Rough figures, taken from calculations and perturbed at random.

Result for Cl on O's site next to N on O's site in α-Al2O3 (R-3c), approximate hybrid DFT (HSE06) level, complex binding energy (positive = bound) for neutral pair from neutral constituents: 5.48 eV.
The approximate HSE06+SOC prediction for the conduction band offset ΔEc (positive if lower in In0.125Al0.875As0.5P0.5) of an In0.125Al0.875As0.5P0.5/GaAs heterostructure (substrate: GaAs(001)) is about -0.2 eV.
For a system consisting of Br migration by the interstitial mechanism in YOF (R-3m, rhombohedral, charge -1) (remark: In r2SCAN a form with the displaced host atom further from the guest, or the host further rearranged, lies up to 0.3 eV below the lowest compact form), the approximate hybrid DFT (HSE06) migration energy for two-dimensional diffusion in the (0 0 1) plane is 1.04 eV.
The approximate DFT (r2SCAN) result for the E(Ga site, 2nd Al0.25Ga0.75N atomic layer) − E(main interface site) of Al- or Ga-site Fe at the Al0.25Ga0.75N-on-GaN(0001) interface (2.85·10¹⁴ at./cm²) is -0.02 eV.
System: interstitial palladium diffusion in rhombohedral YOF (charge state 0); functional: approximate DFT (r2SCAN); three-dimensional diffusion barrier (upper limit): about 1.4 eV.
For the energy of the lowest-lying structure found with net charge -1 and pair distance 4.21 Å, referenced to the closest pair for the complex formed by aluminum incorporated on the magnesium sublattice and a magnesium-site vacancy in rocksalt MgO, the approximate DFT (r2SCAN) value is about -0.1 eV.
This section concerns YMg(110) on YbHg(110), whose separation work in approximate r2SCAN+rVV10 is about 2.2 J m-2.
For S in place of As at the interface of In0.5Al0.5As on In0.5Ga0.5As(001) (0.72×10¹⁴ per cm²), the dopant energy at the interface relative to that in bulk In0.5Ga0.5As expected from approximate DFT (r2SCAN) is 0.0 eV.
The energy of the lowest-lying structure found with net charge -1 and pair distance 4.54 Å, referenced to the closest pair for the complex formed by fluorine incorporated on the nitrogen sublattice and a gallium-site vacancy in wurtzite GaN (P63mc, no. 186), according to approximate DFT (r2SCAN), is 1.8 eV.
Based on approximate r2SCAN+rVV10, the separation work for Ti5Al2C3(0001) on YbIn(111) is estimated at 2.95 J m-2.
For the metastable donor ionization energy (0/+1) of C on N's site next to a vacancy of Ga in wurtzite GaN (P63mc) (remark: C_N–v_Ga(0) can rearrange into a lower defect; C_N–v_Ga can rearrange into a lower defect), approximate hybrid DFT (HSE06) yields 2.06 eV.
Within the approximate HSE06+SOC approximation, the shift in the Schottky barrier for electrons for a substitutional aluminum dopant at the a-Ti0.50(Si,Ge)0.50-on-Si0.5Ge0.5 contact (wide sample 6, atomic layer 2, Si site 3, neighbouring atoms: 2 Ge and 2 Si) takes the value 0.19 eV.
Note on a Σ5(210) grain boundary in Cu with a vacancy at the tight site in a 2-fold supercell: segregation energy normalized by the number of defects with approximate DFT (r2SCAN) is -0.9 eV.
Note that the approximate DFT (r2SCAN) energy of the lowest-lying structure found with net charge +1 and pair distance 4.16 Å, referenced to the closest pair for the complex formed by chlorine incorporated on the oxygen sublattice and lanthanum incorporated on the aluminum sublattice in sapphire (Al2O3) is about 0.69 eV.
Evaluating the valence band offset ΔEv (positive if lower in In0.125Al0.875As) for an AlxGa1−xAs (x = 0.125)/InxAl1−xAs (x = 0.125) heterostructure (substrate: GaAs(001)) with approximate HSE06+SOC gives about 0.41 eV.
We report the approximate DFT (r2SCAN) migration barrier in all three dimensions for V_Ti-mediated Mg_Ti diffusion in rocksalt TiC (remark: The search reached its limit of time before it had tried every likely hop, so a lower path is likelier than usual; In r2SCAN the search met a form with two or more host atoms on other elements' sites, 3.7 eV under the path's top; The C atoms round a vacancy of Ti can bond to each other in many ways, of which a search meets only some) as about 6.2 eV.
For interstitial zinc diffusion in rhombohedral LaAlO3 (charge state +2), we find the approximate DFT (r2SCAN) migration barrier in all three dimensions to be about 1.23 eV.
